Crystal, Method, Remark, Static dielectric constant
a-Hf₃₀.₉Zr₄.₃Al₃.₉O₃₀.₅N₃₀.₅, ML-r2SCAN meta-GGA, a learned potential made the glass, 24.3
a-Zn-Si-Sn-O (cation ratio Zn:Si:Sn = 52:25:23), ML-r2SCAN meta-GGA, a learned potential made the glass, 10.9
amorphous Ge82Nb13Fe5 oxide, ML-r2SCAN meta-GGA, a learned potential made the glass, 6.88
a-(Al₀.₄₆Y₀.₂₉Bi₀.₁₄La₀.₁₁)₂O₃, ML-r2SCAN meta-GGA, a learned potential made the glass, 15.9
a-Si₂₂La₁₂.₇Zr₃.₉O₄₃N₁₈.₄, ML-r2SCAN meta-GGA, a learned potential made the glass, 14.6
"amorphous magnesium-arsenic-sulfur (11 at.% Mg, 68 at.% As and 21 at.% S)", ML-r2SCAN meta-GGA, a learned potential made the glass, 14.4
a-Zn-Hf-In-Sn-O (cation ratio Zn:Hf:In:Sn = 46:34:15:5), ML-r2SCAN meta-GGA, a learned potential made the glass, 16.4
a-Ge-Si-B-O (cation ratio Ge:Si:B = 54:28:18), ML-r2SCAN meta-GGA, a learned potential made the glass, 4.72
a-Bi-Al-Si-O (cation ratio Bi:Al:Si = 42:40:18), ML-r2SCAN meta-GGA, a learned potential made the glass, 13.8
amorphous Zr69Y21La10 oxide, ML-r2SCAN meta-GGA, a learned potential made the glass, 23.0
"amorphous silicon-arsenic-selenium (51 at.% Si, 5 at.% As and 44 at.% Se)", ML-r2SCAN meta-GGA, a learned potential made the glass, 8.4
a-Si₃₀.₃Mg₅.₃O₆₁.₁N₃.₂, ML-r2SCAN meta-GGA, a learned potential made the glass, 4.84
a-Ta-Si-O (cation ratio Ta:Si = 65:35), ML-r2SCAN meta-GGA, a learned potential made the glass, 11.3
"amorphous germanium-antimony-selenium-sulfur (17 at.% Ge, 25 at.% Sb, 10 at.% Se and 48 at.% S)", ML-r2SCAN meta-GGA, a learned potential made the glass, 13.9
a-Hf₂₈.₂Lu₁₃.₂O₂₃.₄N₃₅.₂, ML-r2SCAN meta-GGA, a learned potential made the glass, 23.0
a-(Si₀.₄₇Hf₀.₃₂Zr₀.₂₁)O₂, ML-r2SCAN meta-GGA, a learned potential made the glass, 10.2